Estimated by a model fitted to DFT

Crystal; System; Method; Remark; Result
tetragonal GeO2; In on Ge's site next to Sc on Ge's site; estimated HSE06; shallow levels aren't counted; transition level above valence band (+1/0) 0.19 eV
baddeleyite (ZrO2); B on Zr's site next to Cl on O's site; ML-HSE06; -; binding energy (positive if they attract) (Fermi level at the conduction band's bottom) 1.94 eV